Values estimated by a neural network for real and hypothetical materials:

Calculations on VRh (Pm-3m) with ML-r²SCAN yield an optical reflectivity R at 633 nm of 57.7 %.
With ML-r²SCAN, we obtain for ZrAl13Ag2W4 (Pnma) an unscreened intraband plasma energy of 2.63 eV.
With ML-r²SCAN, we obtain for a (111) slab of Ra2YNbO6 (Fm-3m) an estimated E_gap at the surface of 1.90 eV.
Calculations on Sc4PbS8 (R3m) with ML-r²SCAN yield a vibrational frequency with the highest IR intensity of 244 1/cm.
Calculations on TiRhBe2 (Fm-3m) with ML-r²SCAN yield a √⟨v_F²⟩ of 4.00 ×10⁵ m/s.
Calculations on YInSnBr6 (P312) with ML-r2SCAN+rVV10 shifted to the HSE06 gap yield an ordinary refractive index at 589 nm of 2.20.
Calculations on Ca3GeC (P6/mmm) with ML-r2SCAN+rVV10 yield a volume per atom of 24.6 Å³/atom.
Calculations on Ti3Re2In (P4/mmm) with ML-r²SCAN yield an interband ε2 at 1.25 eV of 21.9.
Calculations on Li2MoRu (P4mm) with ML-r²SCAN yield an optical reflectivity R at 650 nm of 54.4 %.
Calculations on F_O in BaTeO3 (P21/m) (in the growth environment that most promotes this defect) with ML-r2SCAN with HSE06 band edges (remark: further charges may be stable) yield a defect formation energy at the valence band maximum (q = +1) of -1.25 eV.
With ML-r²SCAN, we obtain for Li2SrZrO4 (P3121) an estimated minimum direct band gap of 4.81 eV.
With ML-r²SCAN, we obtain for La5RuPt2 (C2/m) an interband ε2 at 0.5 eV of 67.
Calculations on Ge3PSe3N2 (P21/c) with ML-r2SCAN + SOC yield a SOC-corrected r2SCAN band gap of 1.29 eV.
With ML-r²SCAN, we obtain for Sc2Pt5Au (Pbam) an absorption cross section per particle volume (C_abs/V) for a small sphere immersed in water, 400 to 700 nm of 7.62 μm²/μm³.
With ML-r²SCAN, we obtain for Ra3MoO6 (C2/m) a mean LO phonon frequency ωLO of 52.6 meV.
Calculations on BiNi2HfO6 (R3) with ML-r²SCAN yield an estimated slope of Eg versus the natural logarithm of volume of 0.42 eV.
Calculations on Pd2Ga2O7 (C2/m) with ML-r2SCAN + SOC yield a SOC-corrected r2SCAN band gap of 1.47 eV.
With ML-r²SCAN, we obtain for VAlCoNa (P4mm) a ρλ of 28.3 ×10⁻¹⁶ Ω m².
Calculations on Be3ZnTe4 (Pmn21) with ML-r2SCAN+rVV10 yield a phonon contribution to the Helmholtz free energy (T = 200 K) of 22.3 meV per atom.
Calculations on SrIn2O4 (P21/c) with ML-r²SCAN yield an estimated minimum direct band gap of 1.89 eV.
Calculations on Ba2In3Al2 (C2/m) with ML-r²SCAN yield an absorption cross section per particle volume (C_abs/V) for a small sphere immersed in water, 700 to 1350 nm of 5.19 μm²/μm³.
Calculations on BaP2O6 (P63/mcm) with ML-r2SCAN shifted to the HSE06 gap yield a theoretical maximum power conversion efficiency of a 0.5 μm thick solar cell from direct absorption of 0.0 %.
Calculations on Y6Ni2Bi (Immm) with ML-r²SCAN yield an interband ε2 at 5 eV of 6.31.
Calculations on BaHfTe3 (P63/mmc) with ML-r2SCAN+rVV10 yield an optical reflectivity R at 450 nm of 32.8 %.
With ML-r2SCAN+rVV10, we obtain for HfAs2S7 (Fddd) an electron effective mass mn* (density of states) of 1.45 m_0.
With ML-r²SCAN, we obtain for V2Co2GaSb (I41md) an ionic part of the relative permittivity of 14.4.
Calculations on Ba3Mg9Ga2 (Immm) with ML-r²SCAN yield a universal anisotropy of 0.79.
Calculations on SrEuCu2Se2F2 (Pmn21) with ML-r²SCAN yield an energy separation to the next conduction band of the same spin of 0.53 eV.
With ML-r2SCAN+rVV10 shifted to the HSE06 gap, we obtain for NaBaNpS4 (I4mm) an energy at which direct absorption first reaches 10 per micrometre of 1.83 eV.
With ML-r2SCAN+U, we obtain for a (105) slab of Ba2NIr3O8 (P4/mmm) an isotropic surface stress f (tensile positive) of 0.31 N/m.
With ML-r²SCAN, we obtain for Ca2Sc3Fe2Ga (Cm) a C66 of 22.4 GPa.
Calculations on amorphous Hf45S31Y13Al11 oxide with ML-r2SCAN+rVV10 (remark: a learned potential made the glass) yield an average bond length d_avg of 1.983 Å.